Surrogate-model predictions

Cd (0001) [P63/mmc] deposited on Ta3Al2C (100) [P4132] by ML-predicted r2SCAN+rVV10 -> W_sep 2.3 J/m²
SrSn (001) [Cmcm] deposited on BaZnOS (010) [Cmcm] by ML-predicted r2SCAN+rVV10 (remark: this method failed a lab check: work of separation) -> W_sep 0.8 J/m²
ZnSiO3 (110) [C2/c] deposited on CdS (11-20) [P63mc] by ML-predicted r2SCAN+rVV10 -> W_sep 0.6 J/m²
ZrS (001) [P4/nmm] deposited on Ba2Nb5O9 (001) [P4/mmm] by ML-predicted r2SCAN+rVV10 -> W_sep 1 J/m²
R-3m PtCoO2(0001) on I-42d CuGaSe2(103) by ML-predicted r2SCAN+rVV10 (remark: this method failed a lab check: work of separation) -> W_sep 3.3 J/m²
Mg (0001) [P63/mmc] deposited on Hf2Si (001) [I4/mcm] by ML-predicted r2SCAN+rVV10 -> W_sep 2.3 J/m²
AuBr (001) [P42/ncm] deposited on Al5C3N (0001) [P63/mmc] by ML-predicted r2SCAN+rVV10 -> W_sep 0.3 J/m²
RuAl (110) [Pm-3m] deposited on Ta6S (100) [C2/c] by ML-predicted r2SCAN+rVV10 -> W_sep 4 J/m²
P4/mmm NbRu(110) on Fm-3m VN(100) by ML-predicted r2SCAN+rVV10 -> W_sep 3.1 J/m²
RuTe2 (100) [Pa-3] deposited on BaHBr (001) [P4/nmm] by ML-predicted r2SCAN+rVV10 -> W_sep 0.5 J/m²
Mo5Si3 (100) [I4/mcm] deposited on Fe2B (101) [I4/mcm] by ML-predicted r2SCAN+rVV10 -> W_sep 4.4 J/m²
Fm-3m Ni(100) on Pm-3m FeNi3(100) by ML-predicted r2SCAN+rVV10 -> W_sep 5.9 J/m²
CoSi (110) [P213] deposited on WC (10-10) [P-6m2] by ML-predicted r2SCAN+rVV10 -> W_sep 3.3 J/m²
LaPb3 (100) [Pm-3m] deposited on TiSi (110) [Pnma] by ML-predicted r2SCAN+rVV10 -> W_sep 1.7 J/m²
Na (110) [Im-3m] deposited on Ta (111) [Im-3m] by ML-predicted r2SCAN+rVV10 -> W_sep 1.4 J/m²
NbIr3 (100) [Pm-3m] deposited on Ni3Sn4 (001) [C2/m] by ML-predicted r2SCAN+rVV10 -> W_sep 3.8 J/m²
Ga2AsP (112) [P-4m2] [zincblende (110)] deposited on Sb2S3 (100) [Pnma] by ML-predicted r2SCAN+rVV10 -> W_sep 0.3 J/m²
P63/mmc CuScO2(11-22) on P-42m AgIn5Se8(001) by ML-predicted r2SCAN+rVV10 -> W_sep 1.1 J/m²
Ga (111) [Cmce] deposited on NdS2 (100) [P21/c] by ML-predicted r2SCAN+rVV10 (remark: this method failed a lab check: work of separation) -> W_sep 0.9 J/m²
CuPd (110) coating on ilmenite-structured MgTiO3 (0001) by ML-predicted r2SCAN+rVV10 (remark: this method failed a lab check: a work of adhesion's change between two substrates) -> W_sep 1 J/m²
BeTe (111)B [F-43m] deposited on CdCl2 (0001) [R-3m] by ML-predicted r2SCAN+rVV10 -> W_sep 0.1 J/m²
MoS2 (0001) [R3m] deposited on Ba4As2O (001) [I4/mmm] by ML-predicted r2SCAN+rVV10 -> W_sep 0.5 J/m²
CoSi2 (111) [Fm-3m] deposited on KBr (100) [Fm-3m] by ML-predicted r2SCAN+rVV10 (remark: this method failed a lab check: work of separation) -> W_sep 0.4 J/m²
Ir4Si5 (001) [P21/m] deposited on LaPb3 (100) [Pm-3m] by ML-predicted r2SCAN+rVV10 -> W_sep 2 J/m²
Fm-3m LaSe(100) on Fm-3m PtIn2(110) by ML-predicted r2SCAN+rVV10 -> W_sep 1.5 J/m²
Zn (0001) coating on B-terminated aluminium diboride-structured ScB2 (0001) by ML-predicted r2SCAN+rVV10 (remark: this method has passed no lab check, and failed one on pairs that react) -> W_sep 2.4 J/m²
AlGaAs2 (001) [P-4m2] [zincblende (100)] deposited on SrWO4 (001) [I41/a] by ML-predicted r2SCAN+rVV10 -> W_sep 0.8 J/m²
Pt5Se4 (001) [P21/c] deposited on RhSi (100) [P213] by ML-predicted r2SCAN+rVV10 -> W_sep 1.6 J/m²
MoP (10-11) [P-6m2] deposited on MgTe (10-10) [P63mc] by ML-predicted r2SCAN+rVV10 (remark: this method failed a lab check: work of separation) -> W_sep 1.2 J/m²
YCu5 (0001) [P6/mmm] deposited on LaCu2 (0001) [P6/mmm] by ML-predicted r2SCAN+rVV10 -> W_sep 3 J/m²
Cd (0001) coating on rutile-structured MgF2 (100) by ML-predicted r2SCAN+rVV10 (remark: this method failed a lab check: a work of adhesion's change between two substrates) -> W_sep 0.3 J/m²
Ni(001) on Pt-ended PtCoO2(0001) (delafossite structure) by ML-predicted r2SCAN+rVV10 (remark: this method has passed no lab check, and failed one on pairs that react) -> W_sep 5.8 J/m²